Values estimated by a neural network for materials that may not exist (not simulated directly).

PtP2 (100)/SnO2 (101) heterostructure, coincidence cell 2 by ML-r2SCAN+rVV10 with HSE06 band edges -> valence-band edge of PtP2 above that of SnO2 2.31 eV
Ba5Sb4 (001)/CuRhO2 (01-12) heterostructure by ML-r2SCAN+rVV10 with HSE06 band edges -> valence-band edge of Ba5Sb4 above that of CuRhO2 1.18 eV
R-3m Bi2Te2Se(0001) on R-3 Te4O9(0001) by ML-r2SCAN+rVV10 with HSE06 band edges -> valence-band edge of Bi2Te2Se above that of Te4O9 2.11 eV
Cmce LaOS(201) on Pnma LaAsTe(001) by ML-r2SCAN+rVV10 with HSE06 band edges -> valence-band edge of LaOS above that of LaAsTe -1.01 eV
Bi2O2Se (101)/TlInSe2 (100) heterostructure by ML-r2SCAN+rVV10 with HSE06 band edges -> valence-band edge of Bi2O2Se above that of TlInSe2 0.35 eV
Ge (110)/Sb2TeSe2 (0001) heterostructure by ML-r2SCAN+rVV10 with HSE06 band edges -> valence-band edge of Ge above that of Sb2TeSe2 0.65 eV
WSe2 (0001)/ZrS2 (0001) heterostructure by ML-r2SCAN+rVV10 with HSE06 band edges -> valence-band edge of WSe2 above that of ZrS2 1.34 eV
Fm-3m PbF2(110) on P-4m2 AlGaAs2(100) [zincblende (110)] by ML-r2SCAN+rVV10 with HSE06 band edges -> valence-band edge of PbF2 above that of AlGaAs2 -3.36 eV
RhF3 (10-14)/SnO2 (100) heterostructure, coincidence cell 2 by ML-r2SCAN+rVV10 with HSE06 band edges -> valence-band edge of RhF3 above that of SnO2 1.10 eV
F-43m ErNiSb(110) on I-42d CuAlSe2(110) by ML-r2SCAN+rVV10 with HSE06 band edges (remark: 4f levels left out) -> valence-band edge of ErNiSb above that of CuAlSe2 1.04 eV
CaHI (001)/InN (11-20) heterostructure by ML-r2SCAN+rVV10 with HSE06 band edges -> valence-band edge of CaHI above that of InN -1.31 eV
P21/c Ba2Bi2O5(100) on Fm-3m LiF(100) by ML-r2SCAN+rVV10 with HSE06 band edges -> valence-band edge of Ba2Bi2O5 above that of LiF 3.90 eV
ZnO (10-10)/GeS (100) heterostructure by ML-r2SCAN+rVV10 with HSE06 band edges -> valence-band edge of ZnO above that of GeS -1.96 eV
R-3m SrCN2(01-12) on R-3m YOF(0001) by ML-r2SCAN+rVV10 with HSE06 band edges -> valence-band edge of SrCN2 above that of YOF 1.96 eV
Ag3PO4 (110)/KO (111) heterostructure by ML-r2SCAN+rVV10 with HSE06 band edges -> valence-band edge of Ag3PO4 above that of KO -0.52 eV
La2SiO5 (100)/YTeF (10-10) (P63/mmc) heterostructure by ML-r2SCAN+rVV10 with HSE06 band edges -> valence-band edge of La2SiO5 above that of YTeF -1.75 eV
P-421m BaS3(101) on P42/mnm SnO2(110) by ML-r2SCAN+rVV10 with HSE06 band edges -> valence-band edge of BaS3 above that of SnO2 2.45 eV
P42/nmc HgI2(001) on R-3 ZnSnF6(01-12) by ML-r2SCAN+rVV10 with HSE06 band edges -> valence-band edge of HgI2 above that of ZnSnF6 5.33 eV
CuBr (110)/ferroelectric orthorhombic HfO2 (110) heterostructure by ML-r2SCAN+rVV10 with HSE06 band edges -> valence-band edge of CuBr above that of HfO2 2.82 eV
Ag3PSe4 (010)/SiC2N4 (110) heterostructure by ML-r2SCAN+rVV10 with HSE06 band edges -> valence-band edge of Ag3PSe4 above that of SiC2N4 1.73 eV
PbTe (110)/WSe2 (0001) heterostructure by ML-r2SCAN+rVV10 with HSE06 band edges -> valence-band edge of PbTe above that of WSe2 0.29 eV
YVO4 (100)/SnO2 (110) heterostructure by ML-r2SCAN+rVV10 with HSE06 band edges -> valence-band edge of YVO4 above that of SnO2 -0.37 eV
SrH2 (011)/TiPtGe (110) heterostructure by ML-r2SCAN+rVV10 with HSE06 band edges -> valence-band edge of SrH2 above that of TiPtGe -2.43 eV
AgAlSe2 (101)/rhombohedral Al2O3 (0001) heterostructure by ML-r2SCAN+rVV10 with HSE06 band edges -> valence-band edge of AgAlSe2 above that of Al2O3 2.52 eV